Machine-learning estimates, not calculations

| crystal | method | remark | work of separation [J/m²] |
|---|---|---|---|
| C15 YNi2 (100) with a hexagonal Co (10-11) overlayer | ML-predicted r2SCAN+rVV10 | - | 3.46 |
| Sb(0001) on Ga2O3(11−20) (corundum structure) | ML-predicted r2SCAN+rVV10 | this method failed a lab check: a work of adhesion's change between two substrates | 0.45 |
| hexagonal CaIn2P2 (0001) with a bcc V (111) overlayer | ML-predicted r2SCAN+rVV10 | this method failed a lab check: work of separation | 3.46 |
| cubic ZnSe (110) with a tetragonal CuInS2 (110) overlayer | ML-predicted r2SCAN+rVV10 | - | 1.16 |